Neural-network predictions for known or invented materials

We ran ML-RPBE on a Ti₄CuGa₇Y₄(001) slab (space group Pmmm) and found that its adsorption energy of O by RPBE is -1.8 eV.
When a B₃Pt₂(011̄) slab (space group P1̄) is calculated with ML-r²SCAN, the adsorption energy of CO by r2SCAN is -1.3 eV.
When an Ag₂Ir₆O₉(112̄3) slab (space group R3̄c) is calculated with ML-r²SCAN, the adsorption energy of H by r2SCAN is -1.0 eV.
We ran an ML model of the study of adsorption in HSE06+D4 (starting from r2SCAN's structures) on a Cu₂HgSiTe₄(121) slab (space group Pbcn) and found that its adsorption energy of CO by HSE06+D4 is -0.8 eV.
When a TmNi₄B(0001) slab (space group P6/mmm) is calculated with ML-RPBE, the adsorption energy of H by RPBE is -0.8 eV.
We ran ML-RPBE on the (111) surface of Pr2Rh2Al (space group Fdd2) and found that its adsorption energy of H by RPBE is -0.6 eV.
When the (102) surface of TiPd8In2 (space group P4/nmm) is calculated with ML-RPBE, the adsorption energy of H by RPBE is -0.5 eV.
When a MoSi₂O₇(023) slab (space group Cccm) is calculated with ML-r²SCAN, the adsorption energy of NH3 by r2SCAN is -1.8 eV.